1. Ag2GaBi (space group R-3m): ML-r2SCAN interband ε_2 at 1.25 eV 32
2. Si2 Sr2 Th1 (space group I4/mmm): ML-r2SCAN interband ε_2 at 1.25 eV 15
3. Fe1 Hf4 Na1 (space group P4/mmm): ML-r2SCAN interband ε_2 at 1.25 eV 26
4. Al2 Ga1 La1 Pd1 (space group P-1): ML-r2SCAN interband ε_2 at 1.25 eV 26